{"compound": "(112̄2)-oriented hexagonal Zr₃Ta₂In₃ surface", "space_group": "P6₃/mcm", "method": "ML-r²SCAN", "electron work function [eV]": 4.03}
{"compound": "Y2Zn3Ga", "space_group": "R-3m", "system": "(0001) surface", "method": "ML-r²SCAN", "electron work function [eV]": 2.93}
{"compound": "(101̄6)-oriented hexagonal SrAgSn surface", "space_group": "P6̄m2", "method": "ML-r²SCAN", "electron work function [eV]": 3.22}
{"compound": "Sc3MgIn", "space_group": "I4mm", "system": "(110) surface", "method": "ML-r²SCAN+rVV10", "electron work function [eV]": 3.77}
{"compound": "(012)-oriented orthorhombic Y₄Ga₃Sn surface", "space_group": "Pmm2", "method": "ML-r²SCAN", "electron work function [eV]": 3.69}
{"compound": "(112̄0)-oriented hexagonal CuRh₆ surface", "space_group": "P6₃/m", "method": "ML-r²SCAN", "electron work function [eV]": 4.74}
{"compound": "(110)-oriented tetragonal LaMo₇ surface", "space_group": "P4/mmm", "method": "ML-r²SCAN", "electron work function [eV]": 3.73}
{"compound": "(211)-oriented tetragonal Sc₂CdGe₂ surface", "space_group": "P4/mbm", "method": "ML-r²SCAN", "electron work function [eV]": 4.02}
{"compound": "(310)-oriented monoclinic Zr₆Zn₇Al₁₃ surface", "space_group": "C2", "method": "ML-r²SCAN", "electron work function [eV]": 4.19}
{"compound": "HfZr3C4", "space_group": "R-3m", "system": "(0001) surface", "method": "ML-PBEsol", "electron work function [eV]": 3.09}
{"compound": "(103)-oriented tetragonal Pd₂InTe surface", "space_group": "P4/mmm", "method": "ML-r²SCAN", "electron work function [eV]": 4.50}
{"compound": "(310)-oriented filled skutterudite ThPt₄Ge₁₂ surface", "method": "ML-r²SCAN", "electron work function [eV]": 4.41}